BaCaY2H10 [Fdd2], (012) surface
functional: ML-r²SCAN
surface energy: 0.62 J/m²

MoRu6Al [P4/mmm]
functional: ML-r²SCAN
energy of formation: -0.11 eV per atom

Rb2LiSc3S6 [R3m, rhombohedral]
functional: ML-r2SCAN and r2SCAN+rVV10
static permittivity: 14.7

cubic PbTe (100)/tetragonal BaSe3 (001) heterostructure
functional: ML-r2SCAN+rVV10 with HSE06 band edges
valence offset (film less substrate): 1.50 eV

LaNb2Cu3As2O16 [Pm]
functional: ML-r²SCAN
mean electron mass: 2.9 electron masses

PbTiO3/BiScO3 interface, strained to LaAl0.75Ga0.25O3 (001)
functional: an ML model of a dielectric-dependent hybrid + spin-orbit coupling
remark: this method failed a lab check
hole barrier from the first layer into the second: 0.18 eV

amorphous Ga29Si10Te47Se14
functional: ML-r2SCAN with HSE06's shift
remark: a learned potential made the glass; this method failed a lab check
predicted Tauc gap: 1.15 eV

stack with a mixed oxide of cerium (50%) and calcium (50%) between amorphous SiO2 and amorphous HfO2
functional: ML-r²SCAN
remark: a learned potential made the glass; this method failed a lab check; the HfO2 is largely crystalline
threshold shift: -0.633 V